# Learned estimates of DFT results for known or invented materials (not calculations)

[ML-r²SCAN+U] KRu4O8 [Pc, #7]: bulk modulus B0 = 135 GPa
[an ML model of a dielectric-dependent hybrid with spin–orbit coupling] interface of β-Al1.25In0.5Ga0.25O3 with β-(InxGa1−x)2O3 (x = 0.125) on a (010) β-Ga2O3 substrate (remark: this method failed a lab check): band offset CBM(β-In0.25Ga1.75O3) − CBM(β-Al1.25In0.5Ga0.25O3) = -0.63 eV
[ML-r²SCAN+rVV10] Mn3MoO6 [R-3, #148]: bulk modulus B0 = 149 GPa
[ML-r²SCAN with HSE06's shift] silicon boron aluminum zirconium oxide glass (Si0.66B0.14Al0.11Zr0.09O1.875) (remark: a learned potential made the glass; this method failed a lab check): predicted Tauc band gap = 6.09 eV
[ML-r2SCAN meta-GGA] indium niobium germanium oxide glass (In0.4Nb0.4Ge0.2O2) (remark: a learned potential made the glass): static dielectric constant = 16.2
[ML-r2SCAN meta-GGA] MnPtZn [P63/mmc]: ωp = 5.73 eV
[ML-r2SCAN meta-GGA] TbNb2N3 [P-3m1, #164], (01-12) surface: vacuum work function = 2.34 eV
[ML-r2SCAN meta-GGA] Ag3MoS4 [P-43m]: ωp = 1.22 eV
[ML-r²SCAN with HSE06's shift] Te-Se-Ge glass (37 at.% Se and 13 at.% Ge, balance Te) (remark: a learned potential made the glass; this method failed a lab check): predicted Tauc band gap = 0.85 eV
[ML-r²SCAN+rVV10] Pnma CaTiO3(100) on Fm-3m RbH(100), fit 3 (remark: this method failed a lab check): work of interfacial separation = 0.51 J m⁻²
[ML-r²SCAN+rVV10] ordered Ga0.125Al0.875N [Cm, #8], (021) surface: surface formation energy = 2.62 J m⁻²
[ML-r²SCAN with HSE06 band edges] Ag8Ga7AlSe8S8 [P-1], F on Se's site, in the growth that favours it most (remark: further charges may be stable): defect formation energy E^f for a mid-gap Fermi level = 1.45 eV
[ML-r2SCAN meta-GGA] Au5Sn on AlGaAs2(110): interfacial energy = 0.41 J m⁻²
[ML-r2SCAN meta-GGA] BaZn2(O2)(PO4)2 [C2/c, #15]: shear modulus G = 15.1 GPa
[ML-HSE06 hybrid DFT] Rb7Mn8Cu7Br2Cl35 [R3m, #160]: predicted band-gap energy = 0.28 eV
[ML-r²SCAN, quasi-harmonic to first order] VTiAlGe [F-43m, #216]: mean linear thermal expansion coefficient at 300 K from r2SCAN = 11.0 ppm/°C